Within ML-r2SCAN with HSE06 band edges, Mo on F-terminated diamond(110) (remark: this method failed a lab check) is found to have a Schottky barrier Φn of 0.96 eV.
Within ML-r2SCAN with HSE06 band edges, YIr2 on Ge(111) (remark: this method failed a lab check) is found to have a Schottky barrier Φn of 0.47 eV.
the TaNi2Ga/Si(110) contact, with interfacial Y was studied in ML-r2SCAN with HSE06 band edges (remark: this method failed a lab check), where its Schottky barrier Φn equals 0.35 eV.
Within ML-r2SCAN with HSE06 band edges, the ZrZn2/N-terminated diamond(100) contact (remark: this method failed a lab check) is found to have a Schottky barrier Φn of 3.42 eV.
Within ML-r2SCAN with HSE06 band edges, RhSi on O-terminated diamond(001) (remark: this method failed a lab check) is found to have a Schottky barrier Φn of 2.96 eV.
Within ML-r2SCAN with HSE06 band edges, the IrSi/diamond(100) contact (remark: this method failed a lab check) is found to have a Schottky barrier Φn of 4.78 eV.
Within ML-r2SCAN with HSE06 band edges, the YNi5/3C-SiC(110) contact (remark: this method failed a lab check) is found to have a Schottky barrier Φn of 0.63 eV.
the Be4B/CdZnTe2(110) contact was studied in ML-r2SCAN with HSE06 band edges (remark: this method failed a lab check), where its Schottky barrier Φn equals 0.30 eV.
the ErPt2/N-terminated diamond(110) contact was studied in ML-r2SCAN with HSE06 band edges (remark: this method failed a lab check; 4f levels left out), where its Schottky barrier Φn equals 2.71 eV.
Within ML-r2SCAN with HSE06 band edges, the TiB/InGaAs2(001) contact (remark: this method failed a lab check) is found to have a Schottky barrier Φn of -0.10 eV.
Within ML-r2SCAN with HSE06 band edges, the IrSn2/ZnO(000-1) contact (remark: this method failed a lab check) is found to have a Schottky barrier Φn of 0.51 eV.
Within ML-r2SCAN with HSE06 band edges, the Ta2Se/ZnO(0001) contact (remark: this method failed a lab check) is found to have a Schottky barrier Φn of -0.68 eV.
Within ML-r2SCAN with HSE06 band edges, the ScP/β-Ga2O3(001) contact (remark: this method failed a lab check) is found to have a Schottky barrier Φn of 0.15 eV.
Ta2AlC on H-terminated diamond(110) was studied in ML-r2SCAN with HSE06 band edges (remark: this method failed a lab check), where its Schottky barrier Φn equals 4.91 eV.
Nb6C5 on InAlAs2(110) was studied in ML-r2SCAN with HSE06 band edges (remark: this method failed a lab check), where its Schottky barrier Φn equals 0.38 eV.
the HfAl3/InAlAs2(110) contact was studied in ML-r2SCAN with HSE06 band edges (remark: this method failed a lab check), where its Schottky barrier Φn equals 0.42 eV.
Within ML-r2SCAN with HSE06 band edges, the Zr2Ni/BeTe(001) contact (remark: this method failed a lab check) is found to have a Schottky barrier Φn of 1.68 eV.
Within ML-r2SCAN with HSE06 band edges, Mo2C on Si(001) (remark: this method failed a lab check) is found to have a Schottky barrier Φn of 0.48 eV.
Within ML-r2SCAN with HSE06 band edges, the Ag3Sb/AlGaN2(0001) contact (remark: this method failed a lab check) is found to have a Schottky barrier Φn of 1.46 eV.
the TiZn2/BAs(001) contact was studied in ML-r2SCAN with HSE06 band edges (remark: this method failed a lab check), where its Schottky barrier Φn equals 1.13 eV.
Within ML-r2SCAN with HSE06 band edges, the ErAu2/β-Ga2O3(001) contact (remark: this method failed a lab check; 4f levels left out) is found to have a Schottky barrier Φn of -0.09 eV.
the V2H/InAlAs2(110) contact was studied in ML-r2SCAN with HSE06 band edges (remark: this method failed a lab check), where its Schottky barrier Φn equals 0.39 eV.
Within ML-r2SCAN with HSE06 band edges, the MoNi4/Ge(110) contact (remark: this method failed a lab check) is found to have a Schottky barrier Φn of 0.57 eV.
the NiB/Ga2AsSb(001) contact was studied in ML-r2SCAN with HSE06 band edges (remark: this method failed a lab check), where its Schottky barrier Φn equals 0.14 eV.